Compound & Space group & Case & Method & Remark & Result \\
\hline
orthorhombic La$_3$GeN & #29 & - & ML-r2SCAN+rVV10 & - & plasma frequency ω$_p$ 1.92 eV \\
triclinic C$_{13}$H$_{13}$NO$_3$S & #2 & - & ML-r²SCAN & - & hole mass 10.1 m₀ \\
non-crystalline Sb$_{0.33}$Te$_{0.31}$S$_{0.23}$Se$_{0.13}$ & - & - & ML-r²SCAN & a learned potential made the glass & static relative permittivity ε$_r$ 34.2 \\
a-Al$_2$O$_3$ with a crystalline Zr$_3$NbC$_4$ metal gate, interfacial oxygen 4.5 nm⁻² & - & - & ML-r²SCAN & a learned potential made the glass; this method failed a lab check & effective metal work function 3.70 eV \\
tetragonal Na$_4$IrO$_4$ & #87 & migration of the Ir interstitial, ion charge: 2, path: the easiest & ML-HSE06 on a learned potential's paths & - & activation energy for migration 0.94 eV \\
Si0.46875Ge0.53125/Ge on Si0.75Ge0.25(001) & - & - & ML-HSE06+SOC & this method failed a lab check & conduction band offset of Ge with respect to Si$_{0.46875}$Ge$_{0.53125}$ 0.20 eV \\
Ir(111) on Si-ended Mo3Si(110) (A15 structure) & - & - & ML-r2SCAN+rVV10 & this method failed a lab check & work of separation W$_{sep}$ 4.52 J m-2 \\
rhombohedral Mg$_3$H$_2$O$_2$(10$\bar{1}$1) surface & #166 & from the bulk band edges & ML-r²SCAN & - & ionisation energy 5.77 eV \\